A fitted model's guesses for known or invented materials

ML-DFT-r2SCAN run on Ba2AlRuO6 (R-3m) finished: ΔE to next CB (same spin) = 0.04 eV